ML estimates (not simulated directly).

1. Ag4Cu8Si (space group Pmm2): ML-r²SCAN reflectivity (550 nm) 69.1 %
2. Al6 Co1 Nb3 Rh2 (space group No. 123): ML-r²SCAN reflectivity (550 nm) 51.7 %
3. Ir5 Sc6 Te1 (space group No. 65): ML-r²SCAN reflectivity (550 nm) 47.1 %
4. Al1 Mn1 Sr1 (space group No. 194): ML-r²SCAN reflectivity (550 nm) 50.7 %
5. Ag2 Mg2 Mo3 Ni1 (space group No. 47): ML-r²SCAN reflectivity (550 nm) 60.7 %
6. Co1 Ru1 Se2 (space group No. 123): ML-r²SCAN reflectivity (550 nm) 52.4 %
7. SrNiCu2Ge2 (space group P-3m1): ML-r²SCAN reflectivity (550 nm) 50.6 %
8. Ca2Mg16ScTa3Au6 (space group R3m): ML-r²SCAN reflectivity (550 nm) 60.8 %
9. Br1 Nb1 Pt1 V1 (space group No. 47): ML-r²SCAN reflectivity (550 nm) 49.4 %
10. Co2 Cu2 Fe3 Si3 Y7 (space group No. 119): ML-r²SCAN reflectivity (550 nm) 51.3 %
11. Ni4 Pd8 Sc5 Sr3 (space group No. 12): ML-r²SCAN reflectivity (550 nm) 51.1 %
12. Fe2 Ir1 Zn6 (space group No. 164): ML-r²SCAN reflectivity (550 nm) 56.2 %
13. Be3 Nb6 Pt3 Sb4 Sr2 Ti1 (space group No. 115): ML-r²SCAN reflectivity (550 nm) 48.4 %
14. Sb8 Se8 Te1 Ti4 (space group No. 68): ML-r²SCAN reflectivity (550 nm) 46.6 %
15. Sc3Ti3N2O4 (space group P4/mnc): ML-r2SCAN+rVV10 reflectivity (550 nm) 51.1 %
16. Ba4 Ca1 Ga2 In1 O6 (space group No. 99): ML-r²SCAN reflectivity (550 nm) 17.7 %
17. Cu8 S1 Sc2 (space group No. 123): ML-r²SCAN reflectivity (550 nm) 50.3 %
18. Co6 Ga5 Rh14 Si4 Zn4 (space group No. 44): ML-r²SCAN reflectivity (550 nm) 54.5 %
19. Sc4Zn2Ge5 (space group P2/m): ML-r²SCAN reflectivity (550 nm) 54.1 %
20. Cu1 Rb2 Zn3 (space group No. 69): ML-r²SCAN reflectivity (550 nm) 62.4 %
21. B1 Ce2 Pd15 Ru4 (space group No. 63): ML-r²SCAN reflectivity (550 nm) 61.2 %
22. YSc2Pd3 (space group P4/mmm): ML-r²SCAN reflectivity (550 nm) 48.7 %
23. Al1 Sc1 Zr2 (space group No. 123): ML-r²SCAN reflectivity (550 nm) 58.7 %
24. In2 Sn1 Y1 (space group No. 59): ML-r²SCAN reflectivity (550 nm) 68.3 %